ML estimates for possibly hypothetical materials (not first-principles results)

[ML-r2SCAN shifted to the HSE06 gap] CuHf2F11 [C2/c, monoclinic]: direct-transition absorption onset at α = 10 × 10⁴ cm⁻¹ = 3.5 eV
[ML-r2SCAN shifted to the HSE06 gap] Ca2H2Po [I4/mmm]: direct-transition absorption onset at α = 10 × 10⁴ cm⁻¹ = 2.9 eV
[ML-r2SCAN+rVV10 shifted to the HSE06 gap] TlNbH2F8 [P-1, triclinic]: direct-transition absorption onset at α = 10 × 10⁴ cm⁻¹ = 5.7 eV
[ML-r2SCAN+rVV10 shifted to the HSE06 gap] CsLi2NaBr4 [Cmcm]: direct-transition absorption onset at α = 10 × 10⁴ cm⁻¹ = 6.5 eV
[ML-r2SCAN shifted to the HSE06 gap+SOC] YHTe [P-6m2, hexagonal]: direct-transition absorption onset at α = 10 × 10⁴ cm⁻¹ = 2.7 eV
[ML-r2SCAN shifted to the HSE06 gap] Rb2SiW3O12 [C2, monoclinic]: direct-transition absorption onset at α = 10 × 10⁴ cm⁻¹ = 4.7 eV
[ML-r2SCAN shifted to the HSE06 gap+SOC] Cs5KI6 [C2/m, monoclinic]: direct-transition absorption onset at α = 10 × 10⁴ cm⁻¹ = 5.3 eV
[ML-r2SCAN+rVV10 shifted to the HSE06 gap] ordered RbTlSe1.5S0.5 [P1, triclinic]: direct-transition absorption onset at α = 10 × 10⁴ cm⁻¹ = 2.5 eV
[ML-r2SCAN+U+rVV10 shifted to the HSE06 gap] Cs4Mn3F10 [I4/mmm, tetragonal]: direct-transition absorption onset at α = 10 × 10⁴ cm⁻¹ = 7.7 eV
[ML-r2SCAN shifted to the HSE06 gap] CaLa3VO8 [Cmcm]: direct-transition absorption onset at α = 10 × 10⁴ cm⁻¹ = 5.0 eV
[ML-r2SCAN+rVV10 shifted to the HSE06 gap] CoYNpS4 [P-1, triclinic]: direct-transition absorption onset at α = 10 × 10⁴ cm⁻¹ = 2.0 eV
[ML-r2SCAN+U shifted to the HSE06 gap] YGaUCl6 [P-31c, trigonal]: direct-transition absorption onset at α = 10 × 10⁴ cm⁻¹ = 4.1 eV
[ML-r2SCAN shifted to the HSE06 gap+SOC] Cs2Sn2SbP [P3m1]: direct-transition absorption onset at α = 10 × 10⁴ cm⁻¹ = 1.7 eV
[ML-r2SCAN shifted to the HSE06 gap] Ca3Hf2O7 [Cmc21]: direct-transition absorption onset at α = 10 × 10⁴ cm⁻¹ = 6.6 eV
[ML-r2SCAN shifted to the HSE06 gap] KBSe4O12Cl4 [P-1, triclinic]: direct-transition absorption onset at α = 10 × 10⁴ cm⁻¹ = 5.2 eV
[ML-r2SCAN shifted to the HSE06 gap] MgAu2F8 [P4/mcc, tetragonal]: direct-transition absorption onset at α = 10 × 10⁴ cm⁻¹ = 5.9 eV